Estimates, from a fitted model

Columns: ML-estimated modulus of compression [GPa]; ML-estimated formation enthalpy [eV/atom]; ML-estimated thermal conductivity λ [W/(m K)]
CrTm₂I₂O₁₁: 66 -1.88 1.2
LiGd₂CI₉: 15 -1.01 0.54
La₃Dy₂P₃Ti₂O₁₉: 120 -3.39 2.1
RbAlS2: 25 -1.57 1.7
ZrW₃ (P2₁/m): 240 -0.06 53
Y0.9Nd0.1CoO4: 140 -2.25 3.9
Be₂SiPd₂I₄O₁₆: 42 -1.17 2.2
Ca2YbSbO6: 150 -3.03 3.6